Output of a DFT surrogate for real and hypothetical materials (not simulated directly).

formula; symmetry; case; method; remark; result
triclinic C11H12F3Ta2O2PSe; P-1; -; ML-r2SCAN+rVV10; -; hole effective mass 8 mₑ
cubic Si; Im-3m; single cobalt impurity atom; ML-DFT (r2SCAN); -; heat of solution with respect to the pure elemental solute 0.3 eV
orthorhombic Cu7Ag; Cmce; -; ML-DFT (r2SCAN); -; electron-phonon resistivity at 300 K 2.3 μΩ-cm
monoclinic Ir2Pt9; P21/c; interchange of one Pt atom and one Ir atom, charge: 0; ML-DFT (r2SCAN); -; formation energy of a close antisite pair -0.1 eV
cubic PbSc2O4; Fd-3m; -; ML-HSE06, on the structure from r2SCAN+U; -; ion-clamped dielectric constant 4.6
Mg4Zn4TeS7; F-43m; (100) surface; ML-r2SCAN+rVV10; -; surface energy γ 0.8 J/m²
monoclinic Mg3Ta2O8; P21/m; -; ML-r2SCAN+U; -; hole effective mass 5 mₑ
La2SiO5(−101)–Ta(110) interface; -; -; ML-r2SCAN+rVV10; this method failed a lab check; ideal work of separation (W_sep) 1.5 J/m²
Pt3Si/4H-SiC(0001) contact; -; -; ML-r2SCAN with HSE06 band edges; this method failed a lab check; Schottky barrier to the conduction band 1.9 eV
junction between SrHf0.75Sn0.25O3 and LaAl0.25Sc0.75O3, pseudomorphic on BaHf0.25Ti0.75O3(001); -; -; an ML model of a dielectric-dependent hybrid+SOC; this method failed a lab check; conduction band offset ΔEc (positive if lower in SrHf0.75Sn0.25O3) 0.2 eV
fcc Rh; -; single silver impurity atom; ML-DFT (r2SCAN); -; heat of solution with respect to the pure elemental solute 1.1 eV
monoclinic Ag3Mg2P5O16; P2/c; -; ML-DFT (r2SCAN); -; hole effective mass 12 mₑ
melt-quenched amorphous Zr–Ti–Si–O (18.3 at.% Zr, 9.7 at.% Ti, 5.3 at.% Si and 66.7 at.% O); -; -; ML-r2SCAN+rVV10; a learned potential made the glass; ΔEf -3.4 eV atom⁻¹
trigonal SrSc3Co4P8Ru4; P3m1; -; ML-DFT (r2SCAN); -; free-carrier plasma frequency 2.6 eV
Al5Zn2CuHg2Te4S8; P21; Al on Hg's site; ML-DD-RSH-CAM; further charges may be stable; trap level Et − Ev (0/-1) 2.5 eV
ScMgFe4Se2; P4/mmm; -; ML-DFT (r2SCAN); -; G 36 GPa
MgS/In0.75Al0.25As0.6875P0.3125 on GaP(001); -; -; ML-HSE06+SOC; this method failed a lab check; valence band offset ΔEv (positive if lower in In0.75Al0.25As0.6875P0.3125) -2.5 eV
Zr-terminated ZrB2(0001)–Hf(0001) interface; -; -; ML-r2SCAN+rVV10; this method failed a lab check; ideal work of separation (W_sep) 4.0 J/m²
AgH20C21I3O10; P1; H migration by the vacancy mechanism, charge: 2, path: the easiest; ML-r2SCAN on a learned potential's paths; -; migration barrier 0.7 eV
melt-quenched amorphous SbSeO (atomic ratio Sb:Se:O = 40:28:32); -; -; an ML model of a learned potential; -; mass density 5.0 g/cc
Zr(0001)/1L-WSSe (Se side down) contact; -; -; ML-r2SCAN+rVV10 with HSE06 band edges; this method failed a lab check; Schottky barrier to the conduction band 0.7 eV
triclinic Hf7TiO16; P1; substitutional vanadium impurity at the titanium site; ML-r2SCAN with HSE06 band edges; further charges may be stable; trap level Et − Ev (0/-1) 3.0 eV
La3Zr4Nb2Zn3N12; Pmm2; (001) surface; ML-DFT (PBEsol); -; work function φ 2.8 eV
trigonal SrLa4Ti4O15; P-3c1; -; ML-DFT (r2SCAN); -; formation energy from the elements -3.6 eV atom⁻¹
NaSbO3/Ba0.5Pb0.5SnO3 on SrTiO3(001); -; -; an ML model of a dielectric-dependent hybrid+SOC; this method failed a lab check; valence band offset ΔEv (positive if lower in Ba0.5Pb0.5SnO3) -1.1 eV
monoclinic Al5P3Te3(010) surface; Cc; -; ML-DFT (r2SCAN); -; ionisation energy 5.4 eV
melt-quenched amorphous InGeS (atomic ratio In:Ge:S = 26:21:53); -; -; ML-r2SCAN+rVV10; a learned potential made the glass; mass density 4.3 g/cc
orthorhombic Lu2Ni3B6(131) surface; Cmmm; -; ML-DFT (r2SCAN); -; work function φ 4.2 eV
RhTe2/AlGaAs2(110) contact; -; -; ML-DFT (r2SCAN); -; specific interface energy γi 0.6 J/m²
C12H22CoN4O6; P-1; -; ML-hybrid DFT (HSE06); -; formation energy from the elements -0.4 eV atom⁻¹
orthorhombic Ti2Te11; Amm2; -; ML-r2SCAN+D4; -; formation energy from the elements -0.4 eV atom⁻¹
Y5Sn4; I4/m; (110) surface; ML-DFT (r2SCAN); -; ΔE_H* (r2SCAN) -0.6 eV